Mg3NbAl2Ga3Pd7 [#164] was studied in ML-DFT (r2SCAN), where its resistivity ρ at 300 K equals 27.2 micro-ohm cm.
Within ML-DFT (r2SCAN), LaMgCuGa [Amm2] is found to have a resistivity ρ at 300 K of 60 micro-ohm cm.